Learned estimates of DFT results for real and hypothetical materials (not calculations)

Task: estimate the ML-GGA-PBEsol result for a Ba$_2$Ca$_2$V$_{15}$(01$\bar{1}$2) slab [R$\bar{3}$m, rhombohedral].
Answer: work function 2.83 eV

Q: What does ML-GGA-PBEsol give for a Hf$_4$Al(110) slab [Imma, orthorhombic]?
A: The work function is 3.88 eV.

Q: What does ML-r²SCAN give for a FePt(110) slab [Pm$\bar{3}$m, cubic]?
A: The work function is 4.84 eV.

Q: What does ML-r²SCAN give for a Cu$_7$Te$_2$(113) slab [P2$_1$/c, monoclinic]?
A: The work function is 4.50 eV.

Q: What does ML-r²SCAN give for a MnFe$_5$Ge$_3$(11$\bar{2}$0) slab [P6$_3$/mcm, hexagonal]?
A: The work function is 4.50 eV.

Task: estimate the ML-GGA-PBEsol result for a Ca$_2$PtCoN$_2$(101) slab [P4$_2$/mnm, tetragonal].
Answer: work function 2.82 eV

Task: estimate the ML-r²SCAN result for the (001) surface of MgAg3Ir [P21/m].
Answer: work function 4.24 eV

Task: estimate the ML-r2SCAN+rVV10 result for a Ca$_2$PtMg(110) slab [Fm$\bar{3}$m, cubic].
Answer: work function 3.00 eV

Task: estimate the ML-r²SCAN result for a Mg$_2$ZrAl(113) slab [P4/mmm, tetragonal].
Answer: work function 3.77 eV

Task: estimate the ML-r²SCAN result for an ordered La$_2$Ge$_{0.5}$Si$_{0.5}$Se(031) slab [Imma, orthorhombic].
Answer: work function 3.29 eV

Task: estimate the ML-r²SCAN result for an OsIr$_2$Al$_2$Sn$_5$(001) slab [I4/mmm, tetragonal].
Answer: work function 4.33 eV

Task: estimate the ML-r²SCAN result for a CaTc$_2$(201) slab [Pmm2, orthorhombic].
Answer: work function 2.99 eV

Q: What does ML-r2SCAN+rVV10 give for a K$_3$PbBi(20$\bar{1}$) slab [C2/m, monoclinic]?
A: The work function is 2.13 eV.

Q: What does ML-r²SCAN give for the (110) surface of Ta2FeZn [Fm-3m]?
A: The work function is 4.59 eV.

Task: estimate the ML-r2SCAN+rVV10 result for a TbLaSb(112) slab [I4/mmm, tetragonal].
Answer: work function 3.26 eV

Q: What does ML-r²SCAN give for an Au$_3$Ti$_{10}$N$_9$(01$\bar{1}$3) slab [P$\bar{3}$m1, trigonal]?
A: The work function is 3.38 eV.